1. silicon strontium tantalum oxynitride glass (Sr/(Si+Sr+Ta) = 0.34, Ta/(Si+Sr+Ta) = 0.21, N/(N+O) = 0.23): ML-DFT (r2SCAN) (remark: a learned potential made the glass) estimated E_g including tail states 3.05 eV
2. Se0.38As0.33Si0.22Ge0.07 glass: ML-hybrid DFT (HSE06) (remark: a learned potential made the glass) estimated E_g excluding tail states 2.14 eV
3. silicon lanthanum tantalum oxynitride glass (La/(Si+La+Ta) = 0.26, Ta/(Si+La+Ta) = 0.17, N/(N+O) = 0.39): ML-DFT (r2SCAN) (remark: a learned potential made the glass) estimated E_g including tail states 2.79 eV
4. As0.52Te0.43Se0.05 glass: ML-hybrid DFT (HSE06) (remark: a learned potential made the glass) estimated E_g excluding tail states 1.42 eV
5. amorphous Si72Sc20La8 oxynitride with 27% N: ML-DFT (r2SCAN) (remark: a learned potential made the glass) estimated E_g including tail states 3.30 eV
6. La0.55Si0.39Ti0.06O1.72 glass: ML-hybrid DFT (HSE06) (remark: a learned potential made the glass) estimated E_g including tail states 5.24 eV
7. amorphous Ge31Si23Te46: ML-hybrid DFT (HSE06) (remark: a learned potential made the glass) estimated E_g excluding tail states 1.42 eV
8. amorphous As45S43Se12: ML-hybrid DFT (HSE06) (remark: a learned potential made the glass) estimated E_g excluding tail states 2.45 eV
9. scandium aluminum oxynitride glass (Al/(Sc+Al) = 0.36, N/(N+O) = 0.29): ML-DFT (r2SCAN) (remark: a learned potential made the glass) estimated E_g including tail states 2.98 eV
10. silicon tantalum oxynitride glass (Ta/(Si+Ta) = 0.32, N/(N+O) = 0.28): ML-hybrid DFT (HSE06) (remark: a learned potential made the glass) estimated E_g including tail states 3.38 eV
11. Ga0.32Se0.24S0.19Sb0.18Ge0.07 glass: ML-hybrid DFT (HSE06) (remark: a learned potential made the glass) estimated E_g excluding tail states 1.96 eV
12. Al0.8Mg0.16Ti0.04O1.44 glass: ML-DFT (r2SCAN) (remark: a learned potential made the glass) estimated E_g including tail states 3.40 eV
13. Se0.84Sb0.16 glass: ML-r2SCAN+D3 (remark: a learned potential made the glass) estimated E_g excluding tail states 1.17 eV
14. S0.5Sb0.27Ge0.23 glass: ML-r2SCAN+D3 (remark: a learned potential made the glass) estimated E_g excluding tail states 1.56 eV
15. Se0.84Ge0.09Ga0.07 glass: ML-hybrid DFT (HSE06) (remark: a learned potential made the glass) estimated E_g excluding tail states 2.11 eV
16. amorphous Si58Ta22Sc20 oxide: ML-DFT (r2SCAN) (remark: a learned potential made the glass) estimated E_g including tail states 4.03 eV
17. Mg0.38Al0.32Si0.17Ta0.13O1.52 glass: ML-DFT (r2SCAN) (remark: a learned potential made the glass) estimated E_g including tail states 4.13 eV
18. amorphous Si71Ti15Al14 oxynitride with 33% N: ML-DFT (r2SCAN) (remark: a learned potential made the glass) estimated E_g including tail states 2.01 eV
19. amorphous Si83La10Ti7 oxide: ML-hybrid DFT (HSE06) (remark: a learned potential made the glass) estimated E_g including tail states 5.17 eV
20. Te0.57Ge0.22Si0.11Se0.1 glass: ML-r2SCAN+D3 (remark: a learned potential made the glass) estimated E_g excluding tail states 1.07 eV
21. Si0.66Al0.29Sc0.05O1.83 glass: ML-hybrid DFT (HSE06) (remark: a learned potential made the glass) estimated E_g including tail states 5.79 eV
22. Ge0.4As0.19Se0.18Mg0.13S0.1 glass: ML-r2SCAN+D3 (remark: a learned potential made the glass) estimated E_g excluding tail states 1.53 eV
23. amorphous Si49Y36La15 oxide: ML-DFT (r2SCAN) (remark: a learned potential made the glass) estimated E_g including tail states 4.57 eV
24. amorphous Si85Ta15 oxynitride with 20% N: ML-hybrid DFT (HSE06) (remark: a learned potential made the glass) estimated E_g including tail states 3.62 eV
25. As0.46Ge0.25Se0.16Mg0.09Sb0.04 glass: ML-r2SCAN+D3 (remark: a learned potential made the glass) estimated E_g excluding tail states 1.44 eV
26. amorphous Si66Mg27Ta7 oxynitride with 33% N: ML-DFT (r2SCAN) (remark: a learned potential made the glass) estimated E_g including tail states 3.08 eV
27. amorphous Ta50Si31Y10Sc9 oxide: ML-hybrid DFT (HSE06) (remark: a learned potential made the glass) estimated E_g including tail states 4.97 eV
28. Ge0.7Mg0.3O1.7 glass: ML-hybrid DFT (HSE06) (remark: a learned potential made the glass) estimated E_g including tail states 4.50 eV
29. amorphous As31Si18Ge7Se44: ML-hybrid DFT (HSE06) (remark: a learned potential made the glass) estimated E_g excluding tail states 2.22 eV
30. Se0.3Si0.29Ge0.25Ga0.16 glass: ML-r2SCAN+D3 (remark: a learned potential made the glass) estimated E_g excluding tail states 1.55 eV
31. gallium oxynitride glass (N/(N+O) = 0.23): ML-hybrid DFT (HSE06) (remark: a learned potential made the glass) estimated E_g including tail states 3.26 eV
32. amorphous Ge23Sb5Te54Se18: ML-r2SCAN+D3 (remark: a learned potential made the glass) estimated E_g excluding tail states 1.06 eV